ML-r2SCAN predicts that YAgS2 (space group P-421m) has a centre of the most intense infrared absorption band of 191 cm-1.
ML-r²SCAN+rVV10 and r²SCAN predicts that K3Se2N (space group R-3c) has a centre of the most intense infrared absorption band of 620 cm-1.
ML-r2SCAN gives Ca2OSe (space group Pmmm) a centre of the most intense infrared absorption band of 321 cm-1.
ML-r²SCAN+rVV10 and r²SCAN gives CoGeTe (space group Pc) a centre of the most intense infrared absorption band of 237 cm-1.
ML-r2SCAN gives La2MgAl2O7 (space group P-421m) a centre of the most intense infrared absorption band of 638 cm-1.
ML-r²SCAN+rVV10 and r²SCAN predicts that BaHg2Zn2S5 (space group P2221) has a centre of the most intense infrared absorption band of 223 cm-1.
ML-r2SCAN gives YLiSe2 (space group P212121) a centre of the most intense infrared absorption band of 184 cm-1.
ML-r2SCAN predicts that Rb2O2H2SCl4 (space group Cmc21) has a centre of the most intense infrared absorption band of 1485 cm-1.
ML-r²SCAN+rVV10 and r²SCAN gives Rb6Mg4BeCd2S10 (space group I-4) a centre of the most intense infrared absorption band of 409 cm-1.
ML-r2SCAN predicts that rock-salt KF has a centre of the most intense infrared absorption band of 191 cm-1.
ML-r2SCAN predicts that Li2HfF6 (space group P-31m) has a centre of the most intense infrared absorption band of 392 cm-1.
ML-r²SCAN+U and HSE06 gives Ba4Ti2O7(O2) (space group P4/mmm) a centre of the most intense infrared absorption band of 291 cm-1.
ML-r2SCAN predicts that BaSr2V2O8 (space group C2/m) has a centre of the most intense infrared absorption band of 802 cm-1.
ML-r2SCAN gives Zn2TiSnO6 (space group R3) a centre of the most intense infrared absorption band of 374 cm-1.
ML-r2SCAN predicts that Hf(SeO3)2 (space group Pa-3) has a centre of the most intense infrared absorption band of 714 cm-1.
ML-r2SCAN gives inverse spinel NiGa2O4 (space group P4122) a centre of the most intense infrared absorption band of 430 cm-1.